A machine-learned model estimated all of the following values to approximate the stated functional; they are not calculations or measurements. Some random noise has been added.

This section concerns an interface holding 5.9 atoms/nm² of sulfur between Sn (100) and OsB2 (210) (remark: not checked against measurements), whose relaxed adhesion energy (work per area to split the interface, minimized over which surface keeps the impurity) in ML-predicted r2SCAN is about 0.7 J m-2.
Result for Ir (001) deposited over 13.8 atoms of boron per square nanometre on β-gallia-type Al2O3 (100) (remark: not checked against measurements), ML-predicted r2SCAN level, separation energy per unit area (after relaxation, impurity kept on the side that minimizes the energy): about 0.2 J m-2.
The ML-predicted r²SCAN+rVV10 data give the work of adhesion (energy per area to part the interface into relaxed surfaces, leaving the impurity where the energy is lower) for the interface between Sn (100) and YF3 (001) containing 5.7e14 atoms/cm² of fluorine (remark: this method failed a lab check: a work of adhesion's change between two substrates) as 0.9 J m-2.
Going by ML-predicted r2SCAN, the work of adhesion (energy per area to part the interface into relaxed surfaces, leaving the impurity where the energy is lower) for the Zn (0001)/W2C (101) junction incorporating oxygen impurities at 7.1e14 cm⁻² (remark: not checked against measurements) should be 0.7 J m-2.
What does ML-predicted r2SCAN give for the relaxed work of separation (cost per unit area of detaching the film, with the impurity on the more favourable face) of the interface between La (111) and TiN (001) containing 8.4 atoms of nitrogen per square nanometre (remark: not checked against measurements)? 0.6 J m-2.
The ML-predicted r2SCAN result for the relaxed separation work of an interface holding manganese at a coverage of 0.70 ML between Au (001) and IrO2 (100) (remark: not checked against measurements) is 1.6 J m-2.
This section concerns a film of Ta (110) on AlF3 (10-10) with boron at a dose of 1.1e15 cm^-2 at the interface (remark: this method failed a lab check: a work of adhesion's change between two substrates), whose work of separation (relaxed separated slabs minus the joined interface, per unit area, with the impurity on its preferred side) in ML-predicted r²SCAN+rVV10 is 0.54 J m-2.
The film-substrate work of separation (including relaxation, with the impurity remaining on the surface where it is more stable) that ML-predicted r²SCAN+rVV10 assigns to the TiN (001)/VB (111) interface after the addition of 6.7 atoms of chromium per square nanometre (remark: this method has passed no lab check, and failed one on pairs that react) is 2.7 J m-2.
Here the work of adhesion (energy per area to part the interface into relaxed surfaces, leaving the impurity where the energy is lower) for Au (111) deposited over chlorine at a dose of 7.6e14 cm^-2 on HfN (110) (remark: this method has passed no lab check, and failed one on pairs that react) is given by ML-predicted r²SCAN+rVV10 as 0.3 J m-2.
